Estimated by a model fitted to DFT

Task: estimate the surrogate hybrid DFT (HSE06) result for an O dopant on a N site adjacent to an Al dopant on a Si site (O_{N}–Al_{Si}) in β-Si₃N₄ (P6₃/m).
Answer: pair binding energy (EF at the CBM, isolated defects minus complex) -1.57 eV

Task: estimate the ML-predicted hybrid DFT (HSE06) result for a Cl interstitial adjacent to an Ag dopant on a Zn site (Clᵢ–Ag_{Zn}) in zinc-blende ZnSe.
Answer: pair binding energy (Ag_{Zn}′ + Clᵢ× ⇌ (Ag_{Zn}–Clᵢ)′, isolated defects minus complex) 0.32 eV

Q: What does ML-hybrid DFT (HSE06) give for a Sc dopant on a Ge site adjacent to a N dopant on an O site (Sc_{Ge}–N_{O}) in argutite (GeO₂)?
A: The pair binding energy (N_{O}••• + Sc_{Ge}′ ⇌ (N_{O}–Sc_{Ge})••, isolated defects minus complex) is 1.76 eV.

Task: estimate the ML-hybrid DFT (HSE06) result for a Fe interstitial adjacent to a C self-interstitial (Feᵢ–Cᵢ) in 4H-SiC.
Answer: pair binding energy (EF at the CBM, isolated defects minus complex) 1.71 eV

Q: What does ML-estimated hybrid DFT (HSE06) give for Cl on O's site next to Li on Zr's site in monoclinic ZrO2 (P21/c)?
A: The pair binding energy (Cl_{O}• + Li_{Zr}• ⇌ (Cl_{O}–Li_{Zr})••, isolated defects minus complex) is 1.92 eV.

Q: What does surrogate hybrid DFT (HSE06) give for a Zr dopant on a Ga site adjacent to a Si dopant on a Sb site (Zr_{Ga}–Si_{Sb}) in GaSb-I?
A: The pair binding energy (neutral defects, isolated defects minus complex) is 1.12 eV.

Task: estimate the ML-predicted hybrid DFT (HSE06) result for a Li interstitial adjacent to a Sn dopant on a Cu site (Liᵢ–Sn_{Cu}) in cuprite (Cu₂O).
Answer: pair binding energy (EF at midgap, isolated defects minus complex) -0.4 eV

Task: estimate the ML-estimated hybrid DFT (HSE06) result for Cu on Si's site next to Hf on Si's site in alpha-quartz SiO2 (P3221).
Answer: pair binding energy (neutral defects, isolated defects minus complex) 0.79 eV

Task: estimate the surrogate hybrid DFT (HSE06) result for a vacant O site adjacent to a Ca dopant on a Zn site (Va_{O}–Ca_{Zn}) in B4 ZnO.
Answer: pair binding energy (Ca_{Zn}× + Va_{O}× ⇌ (Ca_{Zn}–Va_{O})×, isolated defects minus complex) -0.1 eV

Task: estimate the ML-predicted hybrid DFT (HSE06) result for S on a lattice site adjacent to Au on a lattice site (S_{Ge}–Au_{Ge}) in Ge-I.
Answer: pair binding energy (neutral defects, isolated defects minus complex) 1.83 eV

Q: What does ML-predicted hybrid DFT (HSE06) give for a W dopant on a Hf site adjacent to an As dopant on a Hf site (W_{Hf}–As_{Hf}) in monoclinic HfO₂?
A: The pair binding energy (As_{Hf}′′′ + W_{Hf}′ ⇌ (As_{Hf}–W_{Hf})′′′′, isolated defects minus complex) is -0.2 eV.

Q: What does ML-estimated hybrid DFT (HSE06) give for Mg on Ga's site next to interstitial F in zinc-blende GaAs (F-43m)?
A: The pair binding energy (Mg_{Ga}′ + Fᵢ′ ⇌ (Mg_{Ga}–Fᵢ)′′, isolated defects minus complex) is 0.01 eV.